Predictions of a model fitted to DFT (not first-principles results)

According to ML-r2SCAN meta-GGA, monoclinic CaGaTeO₅ (space group #15) has a reflectance (dip in reflectance) of 4.4 %. At the ML-r2SCAN meta-GGA level, monoclinic Ni₃Au₇ (space group #12) shows a density of 16.9 g/cm³. According to ML-r2SCAN meta-GGA, monoclinic CsK₃Cd₂Pb₂ (space group #6) (300 K) has a lattice thermal conductivity in 100 nm grains of 0.379 W/(m K). At the ML-r2SCAN meta-GGA level, cubic MgRh₂O₄ (space group #227) shows an electron Frohlich coupling of 0.69. At the ML-r2SCAN meta-GGA level, monoclinic RhPt₃Ga₄ (space group #10) shows a volume of 15.1 Å³ per atom. According to ML-r2SCAN meta-GGA, Nb3Rh3Pd2 (space group Immm) has a lowest plasma frequency of 3.17 eV. At the ML-r2SCAN+SOC level, tetragonal Tl₂MgSiS₄ (space group #121) shows a conduction spin splitting of 0.2 meV. According to ML-r2SCAN+U+rVV10 shifted to the HSE06 gap, triclinic Cs₂RbMgFe₂I₁₁ (space group #2) has a predicted onset above band gap of 0.077 eV. At the ML-r2SCAN+U+rVV10 shifted to the HSE06 gap level, tetragonal Rb₂TeCrCl₆ (space group #87) shows a birefringence at 589 nm of 0.34. At the ML-r2SCAN meta-GGA level, tetragonal Si₄Sc (space group #139) shows a daylight through a 10 nm film of 15.2 %. According to ML-r2SCAN+rVV10 with HSE06 band edges, Ia-3 Gd2O3(110) on I-42d ZnSiAs2(110) (remark: 4f levels left out) has a conduction offset (film less substrate) of 0.39 eV. At the ML-r2SCAN meta-GGA level, monoclinic Rb₆Ca₂As₇O₉F₂₇ (space group #10) shows a hole Frohlich coupling of 24.0. At the ML-r2SCAN+rVV10 level, Na(110) on AlN(10−10) (wurtzite structure) (remark: this method failed a lab check) shows a contact angle of 1 degrees. According to ML-r2SCAN meta-GGA, Sr8Ti3SiO16 (space group P-1) has a bulk over shear modulus of 1.78. According to ML-r2SCAN+SOC, RbMnHfO2S (space group Cmcm) has a valence spin splitting coefficient α of 0.0000 eV Å. At the ML-r2SCAN meta-GGA level, orthorhombic AgYHfO₄ (space group #26) shows a predicted least direct gap of 2.84 eV.